Estimates, from a fitted model

For each compound: ML-estimated energy gap [electron-volts]; ML-estimated static dielectric constant
ZrS₁.₉₈O₀.₀₂ = 1.83 28.9
Cr₀.₉Fe₀.₁N₀.₈₆ = 0.35 30.9
Na3ZnSbSe4 = 2.12 12.0
Al₀.₅Cd₀.₅₅Sb₀.₄₅Te₀.₅ = 1.78 11.5
Ge1 Mg3 Te5 = 1.12 12.2
B1 F3 O4 Se4 = 3.65 7.0
Sr₀.₅Ba₀.₅S = 3.96 10.8
LaZnTeO = 2.28 19.2